We used a machine-learned model to estimate what the named method would give for every value below; these are not calculations or measurements. Some random noise has been added.

Estimated r2SCAN predicts the segregation energy for a single Zr interstitial in the interfacial region of Hf5Ge3 (Mn5Si3 type)/Si(110) (remark: an idealized interface) to be -3.7 eV.
Result for an extra Mo atom between lattice sites at the interface that Ge(001) forms with ZrGe (FeB type) (remark: an idealized interface), estimated r2SCAN level, segregation energy (negative when the best interface site is more stable than a site inside the semiconductor): -3.24 eV.
Checked the estimated r2SCAN interfacial segregation energy (energy at the preferred interface site, taking the semiconductor interior as zero) for interstitial F at the interface that Si(111) forms with Gd5Si3 (relaxed from COD 1533596) (remark: an idealized interface) and got -3.7 eV.
For the TaN/Si(111) heterointerface hosting C on the Si sublattice (remark: an idealized interface), the interfacial segregation energy (energy at the preferred interface site, taking the semiconductor interior as zero) at the estimated r2SCAN level of theory is -1.53 eV.
Q: What is the estimated r2SCAN dopant segregation energy for W at an interstitial site at the buried interface of amorphous SiO2-covered Ge(001) (remark: an idealized interface; a learned potential made the glass)? A: about -0.59 eV.
In the case of the Zn_Ge substitutional defect where PtGe2 meets Ge(111) (remark: an idealized interface), the bulk-to-interface segregation energy from estimated r2SCAN is about -0.7 eV.
The estimated r2SCAN result for the segregation energy per dopant atom of the B_Si substitutional defect located at the Si(001)/Ag3Sn boundary (remark: an idealized interface) is -0.36 eV.
For an interface between Ni3Ge (Cu3Au type) and Si(110) containing a single C interstitial (remark: an idealized interface), the interfacial dopant segregation energy expected from estimated r2SCAN is -2.22 eV.
Estimated r2SCAN | an interstitial Fe atom at the junction of YGe and SiGe(001) (remark: an idealized interface) | interface segregation energy | -1.8 eV
At the estimated r2SCAN level, the segregation energy (negative when the best interface site is more stable than a site inside the semiconductor) for a single Te atom replacing Si sitting between the Nb3Rh film and the Si(001) surface (remark: an idealized interface) is -1.18 eV.
At the estimated r2SCAN level, the minimum segregation energy (interface minus semiconductor interior, at the most favourable site) for an interstitial Ag atom at an interface site in the Pb/Si(111) stack (remark: an idealized interface) is about -2.32 eV.
For reference, the estimated r2SCAN segregation energy (final minus initial energy as the dopant leaves the semiconductor interior for the best interface site) for the Ge_Si substitutional defect at the boundary between Si(111) and a film of LaCu2 (remark: an idealized interface) is about -0.3 eV.
For an interstitial Cr atom at the buried interface of amorphous Dy0.9Si0.1O1.55-covered SiGe(001) (remark: an idealized interface; a learned potential made the glass), the interfacial dopant segregation energy expected from estimated r2SCAN is -7.1 eV.
